ML estimates:

Calculations on Co2 Ga1 La1 (R-3m) with ML-r²SCAN yield a predicted energy band gap of 0.00 eV. With ML-r2SCAN+U, we obtain for Eu7 Ge8 O23 Sr1 (Cm) a predicted energy band gap of 0.00 eV.